Estimates for ideal, clean interfaces

ML-predicted r²SCAN+rVV10 predicts that Pm-3m LaMg(110) on Pm-3m SrHg(111) has a work of separation W_sep of 1.36 J m-2.

ML-predicted r²SCAN+rVV10 gives Co(0001) on Ta-ended TaB2(0001) (aluminium diboride structure) (remark: this method has passed no lab check, and failed one on pairs that react) a work of separation W_sep of 5.32 J m-2.

ML-predicted r²SCAN+rVV10 gives the tetragonal TiSb₂(112)/trigonal ZrS₂(0001) interface (remark: this method failed a lab check: work of separation) a work of separation W_sep of 0.5 J m-2.

ML-predicted r²SCAN+rVV10 gives Li(110) bonded to MoC(101̄1) (tungsten carbide type) (remark: this method has passed no lab check, and failed one on pairs that react) a work of separation W_sep of 2.09 J m-2.